A fitted model's guesses for materials that may not exist

[ML-r2SCAN+rVV10] C16H12CdCl2O8 in P2/c, #13: inverse volume compressibility = 15 GPa